Cs₉K₃Pb₂S₈ (P2₁/m, No. 11) was studied in ML-r2SCAN+rVV10, where its mean electron effective mass equals 1.3 m_e.
Within ML-DFT-r2SCAN, the (100) surface of Ac2SeSF2 (P1) (from the bulk band edges) is found to have an ionization energy of 5.6 eV.
Within ML-DFT-r2SCAN, the Co₅Pd₂Pt₅ (001) surface (P4/mmm, No. 123) is found to have an adsorption energy of O by r2SCAN of 1.3 eV.
Within ML-r2SCAN+rVV10 with HSE06 band edges, monoclinic As₂Se₃(010) on cubic SrZrO₃(100) is found to have a valence offset (film less substrate) of 0.6 eV.
the Nb/InAlP₂(110) contact was studied in ML-DFT-r2SCAN, where its interface energy equals -0.3 J/m².
Within ML-r2SCAN and r2SCAN+rVV10, Cs4NdB3I16 (F-43m) is found to have a static dielectric constant of 6.2.
cubic RuSe₂(100) on hexagonal Ru(0001) was studied in ML-r2SCAN+rVV10 (remark: this method failed a lab check), where its work of separation equals 2.9 J/m².
Tm₂Zr₄W₉Se₆S₂₃ (P1̄, No. 2) was studied in ML-r2SCAN and r2SCAN+rVV10, where its static dielectric constant equals 13.
Within ML-DFT-r2SCAN, NbV₂Sb (Ama2, No. 40) is found to have a formation energy of -0.3 eV/atom.
RbLiHgF6 (P312) was studied in ML-DFT-r2SCAN, where its hole mass equals 24 m_e.
Within ML-r2SCAN+rVV10 with HSE06 band edges, cubic PbSe(110) on hexagonal WSe₂(0001), coincidence cell 2 is found to have a valence offset (film less substrate) of 0.4 eV.
a crystalline TiFeN₂ gate on amorphous ZrO₂, with 4.5 interfacial O atoms per nm² was studied in ML-DFT-r2SCAN (remark: a learned potential made the glass; this method failed a lab check), where its effective work function equals 4.9 eV.
the Mn₃FeSe₆ (213̄1) surface (R3̄, No. 148) was studied in ML-r2SCAN+rVV10, where its surface energy equals 0.5 J/m2.
FrCsVZnS₄ (Pnnm, No. 58) was studied in ML-r2SCAN+rVV10, where its estimated band gap equals 0.6 eV.
the TbMg₁₄ZrHg₄ (112̄0) surface (P3̄m1, No. 164) was studied in ML-RPBE, where its adsorption energy of H by RPBE equals -0.4 eV.
SiGeS₃ (P2₁/c, No. 14) was studied in ML-r2SCAN and r2SCAN+rVV10, where its static dielectric constant equals 10.
a stack with a mixed oxide of calcium (75%) and tantalum (25%) between amorphous SiO₂ and amorphous HfO₂ was studied in ML-DFT-r2SCAN (remark: a learned potential made the glass; this method failed a lab check; the HfO2 is largely crystalline), where its threshold shift equals -0.70 V.
Within ML-DFT-r2SCAN, SrCu2Ga3 (Cmcm) is found to have a plasma frequency of 3.3 eV.
Within ML-DFT-r2SCAN, AgWMoB₆ (R3m, No. 160) is found to have a formation energy of -0.2 eV/atom.
Within ML-PBEsol with spin–orbit coupling, HfCuAs (P6̄2m, No. 189) is found to have a phonon-limited resistivity at 300 K of 63 μΩ cm.
Rb on Ag's site in Rb3NaAg2H6 (P-3m1) was studied in ML-DFT-HSE06 (remark: further charges may be stable), where its transition level above valence band (0/-1) equals 3.1 eV.
Within ML-DFT-r2SCAN, RuSi₃₁ (I4̄3m, No. 217) is found to have a hole mass of 0.6 m_e.
the RbCaTaSe₄ (001) surface (Pnma, No. 62) (from the bulk band edges) was studied in ML-DFT-HSE06, where its ionization energy equals 5.5 eV.
Within ML-DFT-r2SCAN, a dilute Hf solute in bct indium is found to have a heat of solution from its element of 0.1 eV.
Be2ZnSiTeS3 (P1) was studied in ML-DFT-r2SCAN (remark: without LO-TO splitting), where its highest zone-center phonon frequency equals 581 cm-1.
CaNi₄Ag (F4̄3m, No. 216) was studied in ML-DFT-r2SCAN, where its formation energy equals 0.0 eV/atom.
amorphous B₀.₃₉Te₀.₂₅Se₀.₂₁Ge₀.₁₅ was studied in ML-DFT-r2SCAN (remark: a learned potential made the glass), where its static dielectric constant equals 14.
Within ML-r2SCAN+rVV10, Sc and Y on each other's sites in Y₄ScSe₅ (I4/m, No. 87) (charge: 0) is found to have an energy to exchange two nearby atoms of -0.1 eV.
Within ML-r2SCAN+rVV10, Cs₄NpSn₂Te₄Se₄ (Pmm2, No. 25) is found to have a formation energy of -1.1 eV/atom.
a crystalline Mo₃TaN₄ gate on amorphous ZrO₂, with 2 interfacial O atoms per nm² was studied in ML-DFT-r2SCAN (remark: a learned potential made the glass; this method failed a lab check), where its effective work function equals 4.1 eV.
Within ML-DFT-r2SCAN, the (110) surface of AgCrHfSe2S2 (P4122) is found to have an ionization energy of 5.6 eV.
an AlGaP (25% Al)/In₀.₀₆₂₅Al₀.₉₃₇₅P₀.₆₈₇₅Sb₀.₃₁₂₅ heterostructure (substrate: Al₀.₈₁₂₅Ga₀.₁₈₇₅P(001)) was studied in ML-HSE06 with spin–orbit coupling (remark: this method failed a lab check), where its electron barrier from the first layer into the second equals -0.5 eV.